Formula & Symmetry & Functional & Isochoric specific heat capacity (298 K) [J g⁻¹ K⁻¹] \\
\hline
Be$_2$SiSe$_4$ & P2$_1$/m & ML-r2SCAN+rVV10 & 0.407 \\
AlZnBC$_2$ & I-42d & ML-r2SCAN meta-GGA & 0.605 \\
Pt$_3$ScO$_6$ & Cmmm & ML-r2SCAN meta-GGA & 0.256 \\
SrFeO(VO$_4$) & Pnma & ML-r2SCAN+U & 0.557 \\
ErTa4Co5As6Se & R3c & ML-r2SCAN meta-GGA & 0.228 \\
Ba$_4$Ti$_3$O$_{10}$ & Pbca & ML-r2SCAN meta-GGA & 0.407 \\
Pb$_2$Cu$_3$O$_2$(NO$_3$)$_2$(SeO$_3$)$_2$ & Cmc2$_1$ & ML-r2SCAN+rVV10 & 0.406 \\
Sc9In3O2 & P-3m1 & ML-r2SCAN meta-GGA & 0.410 \\
K$_3$Rb$_2$Sc$_5$O$_{10}$ & Cm & ML-r2SCAN meta-GGA & 0.616 \\
IrP$_3$ & Im-3 & ML-r2SCAN meta-GGA & 0.288 \\
ScSbS$_4$ & I4$_1$/acd & ML-r2SCAN meta-GGA & 0.460 \\
Y3Bi & Cmcm & ML-r2SCAN meta-GGA & 0.206 \\
Li3CuB3O7 & P-1 & ML-r2SCAN meta-GGA & 0.914 \\
WAs$_2$O$_7$ & P1 & ML-r2SCAN+U & 0.404 \\
Ba$_5$SeO$_4$ & C2/c & ML-r2SCAN+rVV10 & 0.284 \\
Ag6MgF12 & R-3 & ML-r2SCAN meta-GGA & 0.483 \\